{"compound": "Hf–Zn–O glass (31 at.% Hf, 3.4 at.% Zn and 65.5 at.% O)", "method": "ML-r²SCAN+rVV10", "remark": "a learned potential made the glass", "E [GPa]": 147}
{"compound": "CaGeO₂(O₂)", "space_group": "#51", "system": "vacancy-mediated O self-diffusion, ion charge: -2, path: the easiest", "method": "ML-HSE06 on a learned potential's paths", "barrier height for migration [eV]": 0.8}
{"compound": "pyrochlore Gd₂Ti₂O₇(100) on top of orthorhombic GeSe(100)", "method": "ML-r²SCAN+rVV10", "remark": "this method failed a lab check", "work of separation [J m-2]": 0.7}
{"compound": "tetragonal Sr₂TiO₄(001)/hexagonal MgTe(10-10) interface", "method": "ML-r²SCAN+rVV10 with HSE06 band edges", "valence band discontinuity ΔE_v (positive if higher in Sr₂TiO₄) [eV]": -1.8}
{"compound": "Sr₃In₂O₅Te", "space_group": "#123", "method": "ML-r2SCAN", "electronic contribution to the dielectric constant from r2SCAN": 4.8}
{"compound": "orthorhombic Sb₂S₃(101) covered by tetragonal V₃B₂(110)", "method": "ML-r²SCAN+rVV10 with HSE06 band edges", "remark": "this method failed a lab check", "n-type Schottky barrier [eV]": 0.8}
{"compound": "tetragonal KAlF₄(102) on top of monoclinic ScAl₃N₄(010) [wurtzite (11-20)]", "method": "ML-r²SCAN+rVV10", "remark": "this method failed a lab check", "work of separation [J m-2]": 1.0}
{"compound": "BiTlO₂", "space_group": "#12", "system": "(010) facet, from the bulk band edges", "method": "ML-r2SCAN", "valence band maximum below the vacuum level [eV]": 4.7}